Estimates for ideal, clean interfaces

triclinic HfZrO$_4$(101) [baddeleyite (-101)] grown on trigonal CaMg$_2$N$_2$(10$\bar{1}$1) / surrogate r2SCAN+rVV10 / ideal work of separation (W$_{sep}$): 1.7 J/m2
monoclinic HgCdO$_2$(11$\bar{1}$) grown on trigonal Cs$_2$PtC$_2$(10$\bar{1}$0) / surrogate r2SCAN+rVV10 / ideal work of separation (W$_{sep}$): 0.5 J/m2
interface between Ce(001) and TaN-terminated Ta$_2$N(10$\bar{1}$1) (ε-Fe2N structure) / surrogate r2SCAN+rVV10 (remark: this method has passed no lab check, and failed one on pairs that react) / separation work: 3.1 J/m2
hexagonal Co(0001) grown on orthorhombic YCuS$_2$(001) / surrogate r2SCAN+rVV10 (remark: this method failed a lab check: work of separation) / ideal work of separation (W$_{sep}$): 1.5 J/m2
cubic LaP(100) grown on trigonal CaMg$_2$N$_2$(0001) / surrogate r2SCAN+rVV10 / ideal work of separation (W$_{sep}$): 0.9 J/m2
Pm-3m ScRh3(100) on Pm-3m ZrRu(100) / surrogate r2SCAN+rVV10 / ideal work of separation (W$_{sep}$): 5.4 J/m2
hexagonal MgTe(10$\bar{1}$0) grown on orthorhombic BaSiO$_3$(001) / surrogate r2SCAN+rVV10 / ideal work of separation (W$_{sep}$): 0.6 J/m2
interface between Pd(001) and V$_2$O$_5$(001) (shcherbinaite structure) / surrogate r2SCAN+rVV10 (remark: this method failed a lab check: a work of adhesion's change between two substrates) / separation work: 1 J/m2
cubic LaH$_2$(110) grown on orthorhombic ThS$_2$(100) / surrogate r2SCAN+rVV10 (remark: this method failed a lab check: work of separation) / ideal work of separation (W$_{sep}$): 1.3 J/m2
orthorhombic GeAsSe(001) grown on cubic KBr(100) / surrogate r2SCAN+rVV10 / ideal work of separation (W$_{sep}$): 0.2 J/m2
tetragonal Zr$_5$Te$_4$(100) grown on c-BN(110) / surrogate r2SCAN+rVV10 (remark: this method failed a lab check: work of separation) / ideal work of separation (W$_{sep}$): 0.6 J/m2
hexagonal WB$_2$(10$\bar{1}$2) grown on orthorhombic PtSi(100) / surrogate r2SCAN+rVV10 / ideal work of separation (W$_{sep}$): 3.1 J/m2
hexagonal AlB$_2$(10$\bar{1}$1) grown on rhombohedral NdAlO$_3$(10$\bar{1}$4) / surrogate r2SCAN+rVV10 (remark: this method failed a lab check: work of separation) / ideal work of separation (W$_{sep}$): 1.6 J/m2
I-42m Cu2ZnGeSe4(001) on Pnma CaZrO3(010) / surrogate r2SCAN+rVV10 / ideal work of separation (W$_{sep}$): 0.9 J/m2
orthorhombic ZrPtGe(100) grown on hexagonal LiPd(10$\bar{1}$1) / surrogate r2SCAN+rVV10 / ideal work of separation (W$_{sep}$): 2.9 J/m2
cubic HoTl(110) grown on anti-ThCr2Si2-type Gd$_2$BiO$_2$(001) / surrogate r2SCAN+rVV10 / ideal work of separation (W$_{sep}$): 2.2 J/m2